Estimates, from a fitted model

Columns: ML-estimated band gap [eV]; ML-estimated formation energy [eV/atom]
Ba0.04Te0.6Pb0.96Se0.35S0.05: 0.34, -0.46
I4/mcm LiSe: 1.50, -1.03
Sr$_{0.25}$Ba$_{0.75}$Pd$_3$O$_4$: 0.27, -1.29
Ce$_3$RhBr$_3$ (No. 214): 0.96, -1.60
GaDy$_3$Se$_6$: 2.01, -1.76
Ce2Se7Br2O17: 3.27, -1.53
Tb$_{0.2}$Ce$_{1.8}$O$_3$: 2.66, -3.80
GeSe$_{0.95}$S$_{0.05}$: 1.21, -0.28